single-layer ZrNCl supported on Zn(10-10) was studied in ML-r2SCAN+rVV10, where its unrelaxed work of separation equals 0.29 J/m².
Within ML-r2SCAN+rVV10, single-layer PdS2 supported on Ti(10-11) is found to have a unrelaxed work of separation of 7.37 J/m².
single-layer SnS2 supported on Al(111) was studied in ML-r2SCAN+rVV10, where its unrelaxed work of separation equals 6.66 J/m².
Within ML-r2SCAN+rVV10, single-layer WSSe (S side down) supported on TiN(100) is found to have a unrelaxed work of separation of 0.69 J/m².
single-layer GaTe supported on VS2 was studied in ML-r2SCAN+rVV10, where its unrelaxed work of separation equals 0.27 J/m².
Within ML-r2SCAN+rVV10, monolayer SnO on Fe(110) is found to have a unrelaxed work of separation of 1.72 J/m².
Within ML-r2SCAN+rVV10, single-layer WSi2N4 supported on ZrN(100) is found to have a unrelaxed work of separation of 0.61 J/m².
single-layer SnSe2 supported on Al(100) was studied in ML-r2SCAN+rVV10, where its unrelaxed work of separation equals 5.86 J/m².